{"formula": "ordered TaGa1.5Al0.5", "sg": "C2/m", "xc": "ML-r²SCAN", "Debye temperature TD [K]": 373}
{"formula": "Cu2GaO4", "sg": "I4_1/a", "xc": "ML-r²SCAN", "Debye temperature TD [K]": 509}
{"formula": "BaNaAl8Tl3Pd7", "sg": "C2/m", "xc": "ML-r²SCAN", "Debye temperature TD [K]": 232}
{"formula": "Ca6Zn2Al", "sg": "Immm", "xc": "ML-r²SCAN", "Debye temperature TD [K]": 273}
{"formula": "C10H8CuF8O2", "sg": "P-1", "xc": "ML-r²SCAN+rVV10", "Debye temperature TD [K]": 281}
{"formula": "BaLa2S2F4", "sg": "I4/mmm", "xc": "ML-r²SCAN", "Debye temperature TD [K]": 348}
{"formula": "C18P20N4", "sg": "P-1", "xc": "ML-r²SCAN+rVV10", "Debye temperature TD [K]": 634}
{"formula": "CaNi3", "sg": "R-3m", "xc": "ML-r²SCAN", "Debye temperature TD [K]": 401}
{"formula": "LaAgSeS", "sg": "Cmm2", "xc": "ML-r²SCAN", "Debye temperature TD [K]": 249}
{"formula": "Mg5In2Ni2Pt", "sg": "Fm-3m", "xc": "ML-r²SCAN", "Debye temperature TD [K]": 309}
{"formula": "CaLa2Cr2O7", "sg": "I4/mmm", "xc": "ML-r²SCAN+U", "Debye temperature TD [K]": 574}
{"formula": "Y2HfO5", "sg": "C2/c", "xc": "ML-r²SCAN", "Debye temperature TD [K]": 434}
{"formula": "Ni7(HAsO4)4(AsO4)2", "sg": "P-1", "xc": "ML-r²SCAN", "Debye temperature TD [K]": 496}
{"formula": "Hg6GeS8", "sg": "P-42m", "xc": "ML-r²SCAN+rVV10", "Debye temperature TD [K]": 171}
{"formula": "L12 ThIn3", "xc": "ML-r²SCAN", "Debye temperature TD [K]": 217}
{"formula": "CuCo11O16", "sg": "P2/m", "xc": "ML-r²SCAN+U+rVV10", "Debye temperature TD [K]": 596}